Predictions of a model fitted to DFT (not calculations)

With ML-r2SCAN+rVV10, we obtain for amorphous Si77Co18Ti3La2 oxide (remark: a learned potential made the glass) a modulus of elasticity of 63 GPa.

Calculations on glassy 30.1Al$_{2}$O$_{3}$-50.7HfO$_{2}$-6.8La$_{2}$O$_{3}$-12.3SiO$_{2}$ (mol%) with ML-r2SCAN+rVV10 (remark: a learned potential made the glass) yield a modulus of elasticity of 129 GPa.

Calculations on glassy 47SiO$_{2}$-20.5Bi$_{2}$O$_{3}$-32.5BaO (mol%) with ML-r2SCAN+rVV10 (remark: a learned potential made the glass) yield a modulus of elasticity of 45.9 GPa.

With ML-r2SCAN+rVV10, we obtain for glassy P$_{36}$Ge$_{45}$Se$_{19}$ (remark: a learned potential made the glass) a modulus of elasticity of 49.9 GPa.

Calculations on amorphous Hf76Lu18Si6 oxide with ML-r2SCAN+rVV10 (remark: a learned potential made the glass) yield a modulus of elasticity of 139 GPa.

With ML-r2SCAN+rVV10, we obtain for glassy 67Ta$_{2}$O$_{5}$-33La$_{2}$O$_{3}$ (mol%) (remark: a learned potential made the glass) a modulus of elasticity of 85 GPa.

With ML-r2SCAN+rVV10, we obtain for amorphous Mn75Ti25 oxide (remark: a learned potential made the glass) a modulus of elasticity of 58 GPa.

With ML-r2SCAN+rVV10, we obtain for glassy 35SiO$_{2}$·34SnO$_{2}$·31GeO$_{2}$ (remark: a learned potential made the glass) a modulus of elasticity of 68 GPa.

With ML-r2SCAN+rVV10, we obtain for glassy 49.2Al$_{2}$O$_{3}$-28.1SiO$_{2}$-15.6HfO$_{2}$-7Y$_{2}$O$_{3}$ (mol%) (remark: a learned potential made the glass) a modulus of elasticity of 130 GPa.

With ML-r2SCAN+rVV10, we obtain for glassy Ge$_{36}$Ga$_{28}$Te$_{36}$ (remark: a learned potential made the glass) a modulus of elasticity of 48.1 GPa.

Calculations on glassy Ge$_{16}$Al$_{17}$S$_{6}$Te$_{61}$ with ML-r2SCAN+rVV10 (remark: a learned potential made the glass) yield a modulus of elasticity of 24.1 GPa.

Calculations on amorphous Si52Nb48 oxynitride with 37% N with ML-r2SCAN+rVV10 (remark: a learned potential made the glass) yield a modulus of elasticity of 113 GPa.

With ML-r2SCAN+rVV10, we obtain for amorphous Al17Sn13Se70 (remark: a learned potential made the glass) a modulus of elasticity of 23.5 GPa.

With ML-r2SCAN+rVV10, we obtain for glassy 38.4B$_{2}$O$_{3}$-21.6Ta$_{2}$O$_{5}$-20.8CaO-19.2SiO$_{2}$ (mol%) (remark: a learned potential made the glass) a modulus of elasticity of 60 GPa.

With ML-r2SCAN+rVV10, we obtain for glassy Al$_{0.83}$B$_{0.13}$Si$_{0.04}$O$_{0.16}$N$_{0.907}$ (remark: a learned potential made the glass) a modulus of elasticity of 228 GPa.

Calculations on glassy 44.6SnO$_{2}$-41.1ZnO-14.3Al$_{2}$O$_{3}$ (mol%) with ML-r2SCAN+rVV10 (remark: a learned potential made the glass) yield a modulus of elasticity of 124 GPa.